Machine-learning estimates, not calculations

Fm-3m Au(110) on R-3m NiBr2(0001)
functional: estimated r2SCAN+rVV10
remark: this method failed a lab check: work of separation
work of separation: 0.47 J/m²

LuS(100) [Fm-3m] covered by ZrIr3(100) [Pm-3m]
functional: estimated r2SCAN+rVV10
work of separation: 3.62 J/m²